Estimated by a model fitted to DFT

zinc-blende BAs, interstitial Be [+2] by ML-predicted r2SCAN → migration barrier 1.05 eV
Al2O3, Cr_i [0], corundum by ML-predicted r2SCAN → long-range migration barrier 2.92 eV
LiTaO3 (R3c), +2 state of the interstitial Ge atom, rhombohedral by estimated r2SCAN → hopping barrier for long-range diffusion 1.56 eV
Hf0.5Zr0.5O2 in hafnia's polar orthorhombic form, with Hf and Zr in alternate (001) planes, interstitial Fe atoms in the +2 charge state by estimated HSE06 → migration barrier 2.46 eV